Zn$_2$SiP$_4$ [Pnma], (100) surface plane, from the bulk band edges / ML-HSE / E$_{vac}$ − E$_{VBM}$: 5.47 eV
Cu4P3Se4 [P-1], (100) surface, from the bulk band edges / ML-HSE / E$_{vac}$ − E$_{VBM}$: 5.70 eV
CoFeO(PO$_4$) [Pnma], (001) surface plane, from the bulk band edges / ML-HSE / E$_{vac}$ − E$_{VBM}$: 7.27 eV
BeB8Pd3C8 [I-42d], (110) surface, from the bulk band edges / ML-HSE / E$_{vac}$ − E$_{VBM}$: 5.61 eV
SnSe [Pnma], (001) surface plane, from the bulk band edges / ML-r2SCAN+rVV10 / E$_{vac}$ − E$_{VBM}$: 4.73 eV
NaLuF4 [P3], (11-20) surface, from the bulk band edges / ML-r²SCAN / E$_{vac}$ − E$_{VBM}$: 9.13 eV
BaGdAlO4 [P212121], (001) surface, from the bulk band edges / ML-HSE / E$_{vac}$ − E$_{VBM}$: 5.41 eV
CoNiO2 [P4/mmm], (110) surface, from the bulk band edges / ML-HSE / E$_{vac}$ − E$_{VBM}$: 5.31 eV
double perovskite Ca$_3$TeO$_6$, (111) surface plane, from the bulk band edges / ML-r²SCAN / E$_{vac}$ − E$_{VBM}$: 5.99 eV
SrP2O6 [P21/c], (001) surface, from the bulk band edges / ML-HSE / E$_{vac}$ − E$_{VBM}$: 9.73 eV
ScAtN$_4$ [I422], (100) surface plane, from the bulk band edges / ML-r2SCAN+U / E$_{vac}$ − E$_{VBM}$: 5.47 eV
SbBSeS$_3$ [P1], (101) surface plane, from the bulk band edges / ML-HSE / E$_{vac}$ − E$_{VBM}$: 6.13 eV
Yb3V3SiRuO18 [P-3m1], (11-21) surface, from the bulk band edges / ML-HSE / E$_{vac}$ − E$_{VBM}$: 8.61 eV
wurtzite-stannite Cu$_2$MgSiS$_4$, (010) surface plane, from the bulk band edges / ML-HSE / E$_{vac}$ − E$_{VBM}$: 5.87 eV
Zn2InAlS5 [P31m], (0001) surface, from the bulk band edges / ML-r2SCAN+rVV10 / E$_{vac}$ − E$_{VBM}$: 5.99 eV
ordered Zn$_{0.375}$Cd$_{0.625}$Se [C2], (010) surface plane, from the bulk band edges / ML-HSE / E$_{vac}$ − E$_{VBM}$: 6.26 eV
CdBe$_4$Te$_5$ [I$\bar{4}$m2], (001) surface plane, from the bulk band edges / ML-HSE / E$_{vac}$ − E$_{VBM}$: 4.44 eV
AgBiSe2 [I-42d], (102) surface, from the bulk band edges / ML-r²SCAN / E$_{vac}$ − E$_{VBM}$: 5.15 eV
C$_{10}$H$_{16}$N$_4$O$_7$Zn [P$\bar{1}$], (01$\bar{1}$) surface plane, from the bulk band edges / ML-r²SCAN / E$_{vac}$ − E$_{VBM}$: 6.12 eV
BeAl$_2$C$_2$ [P$\bar{3}$m1], (11$\bar{2}$0) surface plane, from the bulk band edges / ML-r²SCAN / E$_{vac}$ − E$_{VBM}$: 4.72 eV
ordered Ba$_2$Hf$_{0.125}$Ti$_{0.875}$Te$_4$ [Pbam], (201) surface plane, from the bulk band edges / ML-HSE / E$_{vac}$ − E$_{VBM}$: 4.56 eV
K$_3$Os(SeO$_2$)(SiN)$_4$·H$_2$O [P$\bar{1}$], (001) surface plane, from the bulk band edges / ML-HSE / E$_{vac}$ − E$_{VBM}$: 3.45 eV
LiVPO$_4$ [Pnma], (101) surface plane, from the bulk band edges / ML-HSE / E$_{vac}$ − E$_{VBM}$: 3.96 eV
Y$_6$TeO$_{12}$ [R$\bar{3}$], (11$\bar{2}$0) surface plane, from the bulk band edges / ML-r²SCAN / E$_{vac}$ − E$_{VBM}$: 4.60 eV